None of the values below was calculated or measured; each is a machine-learned estimate of what the named method would yield. Some random noise has been added.

Modelling rock salt-type HfC(001) coated with Sn(100), with S at an areal density of 4.7 nm^-2 at the boundary (remark: this method has passed no lab check, and failed one on pairs that react) with ML-predicted r2SCAN+rVV10, one finds that the work of adhesion (energy per area to part the interface into relaxed surfaces, leaving the impurity where the energy is lower) is about 0.53 J/m².
Based on ML-predicted r2SCAN, the relaxed work of separation (impurity left on the energetically preferred surface) for TiSi-ended Mn5Si3-type Ti5Si3(10-11) covered first with 0.55 ML of H and then with Cr(110) (remark: not checked against measurements) is estimated at about 3.0 J/m2.
Note on one Zr atom adsorbed on the sheet as a nearest neighbour of the Zr_Te substitutional defect in monolayer MoTe2 (remark: all defects neutral): defect-defect binding energy with ML-predicted HSE06 is 1.0 eV.
Next is one Co atom in place of a host Ge atom adjacent to substitutional Na on the Si site in SiGe, where ML-predicted HSE06 puts the binding energy (neutral pair relative to its separate neutral parts, positive if bound) at 1.7 eV.
If you need the capture energy (drop in energy on adding one neutral interstitial to the neutral cluster) for the S_i defect attached to the GaV cluster in germanium, ML-predicted HSE06 gives about 3.9 eV.
The value we adopt for the ML-predicted r2SCAN interface segregation energy of As at a site normally held by Si at the interface of Sc5Si3 on Si(111) (remark: an idealized interface) is -2.0 eV.
Note on the Ni_i defect adjacent to a single Cu interstitial in germanium: association energy (energy released on pairing, with all species neutral) with ML-predicted HSE06 is about 0.72 eV.
In this work, the relaxed interfacial work of separation for an overlayer of Ta(110) on ZrN(001) (rock salt structure) with N impurities at 5.7e14 cm⁻² at the buried interface (remark: this method has passed no lab check, and failed one on pairs that react) at the ML-predicted r2SCAN+rVV10 level is about 2.6 J/m2.
Applied to spinel-type ZnGa2O4(001) covered first with 0.38 ML of C and then with Ir(111) (remark: this method failed a lab check: a work of adhesion's change between two substrates), ML-predicted r2SCAN+rVV10 gives the film-substrate work of separation (including relaxation, with the impurity remaining on the surface where it is more stable) as 1.0 J/m2.
In the case of Te at a site normally held by Si at the Si(001) face beneath a layer of Sc (remark: an idealized interface), the segregation energy from ML-predicted r2SCAN is -2.8 eV.
Method: ML-predicted r2SCAN; property: dopant segregation energy (positive if the dopant prefers the semiconductor interior to every interface site); structure: a single N atom replacing Si sitting between the Ru film and the SiGe(110) surface (remark: an idealized interface); value: -1.91 eV.
Q: What is the ML-predicted HSE06 pairing energy (isolated neutral defects minus neutral pair, positive if bound) for a complex of Ge occupying one Te site and Sb on the Te sublattice at nearest-neighbour separation in monolayer MoTe2? A: 0.79 eV.
We report the ML-predicted HSE06 neutral binding energy (referenced to the two isolated neutral defects, positive if pairing is favoured) for the 1NN complex of a substitutional Mg atom with substitutional S in silicon as 2.9 eV.
